ML-r2SCAN meta-GGA gives the (011) orthorhombic HfZr27Se26 surface (Amm2, No. 38) a surface energy γ of 1.3 J/m^2.